Machine-learning estimates, not calculations

With estimated r²SCAN, we obtain for interstitial Sn diffusion in 3C-SiC (space group F-43m, cubic) (neutral) a migration barrier of 2.28 eV.